Within ML-r2SCAN+rVV10, the Nb3Te4Cl homobilayer (remark: this method failed a lab check) is found to have a work of separation of 0.347 J/m².
Within ML-r2SCAN+rVV10, the ZrSiTe4 homobilayer (remark: this method failed a lab check) is found to have a work of separation of 0.338 J/m².
bilayer NaGePO3F(OH) was studied in ML-r2SCAN+rVV10 (remark: this method failed a lab check), where its work of separation equals 0.479 J/m².
the NbPS4 homobilayer was studied in ML-r2SCAN+rVV10 (remark: this method failed a lab check), where its work of separation equals 0.257 J/m².
Within ML-r2SCAN+rVV10, bilayer Bi2Te3 (remark: this method failed a lab check) is found to have a work of separation of 0.301 J/m².
Within ML-r2SCAN+rVV10, bilayer ZnTeO3(H2O) (remark: this method failed a lab check) is found to have a work of separation of 0.382 J/m².
the PbBi2Se4 homobilayer was studied in ML-r2SCAN+rVV10 (remark: this method failed a lab check), where its work of separation equals 0.294 J/m².
the SrHI homobilayer was studied in ML-r2SCAN+rVV10 (remark: this method failed a lab check), where its work of separation equals 0.251 J/m².
Within ML-r2SCAN+rVV10, the AlS homobilayer (remark: this method failed a lab check) is found to have a work of separation of 0.225 J/m².
the ScBr(OH)2 homobilayer was studied in ML-r2SCAN+rVV10 (remark: this method failed a lab check), where its work of separation equals 0.567 J/m².
bilayer InO was studied in ML-r2SCAN+rVV10 (remark: this method failed a lab check), where its work of separation equals 0.323 J/m².
Within ML-r2SCAN+rVV10, the SiTe4I homobilayer (remark: this method failed a lab check) is found to have a work of separation of 0.276 J/m².
Within ML-r2SCAN+rVV10, bilayer MnTaTe4 (remark: this method failed a lab check) is found to have a work of separation of 0.360 J/m².
Within ML-r2SCAN+rVV10, the GaSNb homobilayer (remark: this method failed a lab check) is found to have a work of separation of 0.437 J/m².
Within ML-r2SCAN+rVV10, the AgC2N2H2Te2Cl homobilayer (remark: this method failed a lab check) is found to have a work of separation of 0.336 J/m².
the AgVGe2Se6 homobilayer was studied in ML-r2SCAN+rVV10 (remark: this method failed a lab check), where its work of separation equals 0.283 J/m².
bilayer Rb2BrF(H2O) was studied in ML-r2SCAN+rVV10 (remark: this method failed a lab check), where its work of separation equals 0.436 J/m².
Within ML-r2SCAN+rVV10, the NbCoSe4 homobilayer (remark: this method failed a lab check) is found to have a work of separation of 0.357 J/m².
Within ML-r2SCAN+rVV10, the PdTe homobilayer (remark: this method failed a lab check) is found to have a work of separation of 0.761 J/m².
the NbSiTe homobilayer was studied in ML-r2SCAN+rVV10 (remark: this method failed a lab check), where its work of separation equals 0.403 J/m².
the MoCu2S4 homobilayer was studied in ML-r2SCAN+rVV10 (remark: this method failed a lab check), where its work of separation equals 0.282 J/m².
Within ML-r2SCAN+rVV10, the NbOF3 homobilayer (remark: this method failed a lab check) is found to have a work of separation of 0.341 J/m².
Within ML-r2SCAN+rVV10, the TaGeSe3 homobilayer (remark: this method failed a lab check) is found to have a work of separation of 0.320 J/m².
Within ML-r2SCAN+rVV10, the Sb2Se3 homobilayer (remark: this method failed a lab check) is found to have a work of separation of 0.302 J/m².